Machine-learning estimates, not calculations

With ML-r2SCAN+rVV10, we obtain for P6/mmm LaGa2(10-11) on P4/mbm V3B2(201) a work of interfacial separation of 2.74 J/m2.
With ML-r2SCAN+rVV10, we obtain for Ta₅Si₃ (101) on a Ge₂ON₂ (100) substrate (remark: this method failed a lab check: work of separation) a work of interfacial separation of 3.59 J/m2.
With ML-r2SCAN+rVV10, we obtain for Co₂MnGa (110) on a K₃P (101̄0) substrate (remark: this method failed a lab check: work of separation) a work of interfacial separation of 0.72 J/m2.
Calculations on Ag (100) on a Sr₂Sn (100) substrate with ML-r2SCAN+rVV10 (remark: this method failed a lab check: work of separation) yield a work of interfacial separation of 1.27 J/m2.
Calculations on Sc₂C (0001) on a TlAgTe (001) substrate with ML-r2SCAN+rVV10 (remark: this method failed a lab check: work of separation) yield a work of interfacial separation of 1.91 J/m2.
With ML-r2SCAN+rVV10, we obtain for Au (110) on a CsN₃ (101) substrate (remark: this method failed a lab check: work of separation) a work of interfacial separation of 0.56 J/m2.
Calculations on P63/mmc Co(0001) on F-43m GaSb(111)B with ML-r2SCAN+rVV10 (remark: this method failed a lab check: work of separation) yield a work of interfacial separation of 2.4 J/m2.
Calculations on R-3m Ti8C5(0001) on Pnma IrSi(010) with ML-r2SCAN+rVV10 yield a work of interfacial separation of 4.96 J/m2.